Predictions of a model fitted to DFT (not simulated directly):

- LiPaCS (No. 166), antisite C on the S sublattice: ML-r²SCAN with HSE06 band edges (remark: further charges may be stable) (+1/0) CTL above the VBM 0.53 eV